Surrogate-model predictions

InGaAs2, Ru in interstitial configuration in the +1 charge state, ordered zinc-blende | ML-estimated r2SCAN | migration barrier 0.54 eV
orthorhombic Si2N2O, mobile interstitial C in charge state -2 | surrogate HSE06 | migration barrier 2 eV
polar orthorhombic HfO2, interstitial vanadium diffusion, q = +1 | ML-predicted HSE06 hybrid DFT | migration barrier 2.46 eV
GaP [F-43m], interstitial N in the 0 charge state, zinc-blende | surrogate HSE06 | migration energy 1.34 eV
SrTiO3 [I4/mcm], Te in interstitial configuration carrying total charge -2, tetragonal | ML-estimated HSE06 | migration energy 1.44 eV
ZrO2 [P21/c], vacancy-mediated Si_O (V_O partner), q = 0, monoclinic | ML-estimated HSE06 | kinetic barrier to long-range diffusion 2.65 eV
zinc-blende ZnTe, He_i in charge state 0 | estimated r2SCAN | migration barrier 0.64 eV
Si [Fd-3m], +1 state of N on the Si site paired with a Si vacancy, diamond-cubic | surrogate r2SCAN | migration energy 2.18 eV
CaF2 [Fm-3m], Mo migration by the interstitial mechanism, fluorite-type, charge 0 | ML-HSE06 | kinetic barrier to long-range diffusion 1.25 eV
Y3Al5O12, +2 state of the Fe interstitial, garnet | ML-r2SCAN | migration barrier 0.78 eV
La2O3, Nb_La–V_La complex [-1], hexagonal | ML-estimated HSE06 | energy barrier for diffusion (excluding formation) 2.06 eV
diamond, O on C moving with a neighbouring V_C carrying total charge -2 | surrogate HSE06 | hopping barrier for long-range diffusion 6.19 eV